Estimates, from a fitted model

Columns: ML-estimated band gap E_g [eV]; ML-estimated static dielectric constant; ML-estimated formation enthalpy [eV/atom]; ML-estimated volume modulus [gigapascals]; ML-estimated Debye temperature [K]
Ca16Ti3CN16: 2.25, 16.3, -1.23, 93, 480
CdTeI: 2.03, 15.8, -0.45, 20.5, 134
In0.7Ni0.3TaO4: 3.81, 22.8, -2.58, 200, 436
ordered Cu2HgGe3Te2.5Se3.5: 0.90, 17.4, -0.23, 43.8, 191
CsNd0.7Dy0.3S2: 3.45, 11.8, -2.11, 43.6, 236
AgIn0.96Sb0.04S2: 1.99, 9.6, -0.51, 52, 205
Sn0.02TePb0.98: 0.27, 403, -0.36, 41.2, 170
Nd6Ni(SiS7)2: 2.04, 15.1, -1.84, 67, 299
NdPbIO2: 3.18, 20.3, -2.29, 48.0, 187
Ba0.3Ni1.7ZnWO6: 2.83, 15.1, -1.91, 163, 433
K4Mg6Ba3Ge5S21: 3.33, 9.7, -1.38, 31.1, 264
SrZnSi2As4: 1.42, 15.6, -0.48, 57, 286
BaZn2Y2O6: 4.27, 17.4, -3.00, 120, 418
La2ZnTe4: 1.03, 17.2, -1.44, 43.8, 189
CsPb0.8Sn0.2I3: 1.51, 25.4, -1.06, 13.1, 110
TiIn4S8: 1.40, 32.9, -0.86, 52, 265
Rb0.4Cs0.6PbI3: 1.96, 16.5, -1.05, 11.6, 102
AgClFeO3: 2.02, 9.7, -0.92, 51, 243
Sr3Bi1.06N0.7275S0.2425O0.05: 0.89, 24.3, -1.15, 44.6, 236
K2VAg2S4: 1.81, 9.1, -0.90, 23.7, 198
KYCdTe3: 1.82, 12.8, -1.20, 22.4, 158
Zn2CrCuTe4: 0.87, 12.6, -0.38, 45.6, 200
Pd0.4Ge0.6O2: 1.88, 13.6, -1.31, 210, 588
AlSe: 2.32, 8.4, -0.98, 30.1, 243
Zr0.1Ti1.9SN2: 1.55, 38.1, -1.61, 176, 603
Hg7.5As1.6P2.4Br6: 1.96, 15.7, -0.38, 24.8, 118
Ba2.6Sr0.4Er2O5Cl2: 5.15, 15.6, -3.41, 74, 291
CdCuTeF: 1.51, 17.8, -1.04, 56, 167
Cs2Ga1.92Sc0.08S5: 3.04, 8.0, -1.20, 20.3, 186
Ag10Zn4Ge4S17: 2.40, 8.7, -0.46, 61, 245
CsCaAs: 1.60, 11.9, -1.01, 22.9, 172
Pd4SeBr6 (Imm2, #44): 1.36, 8.2, -0.44, 24.9, 145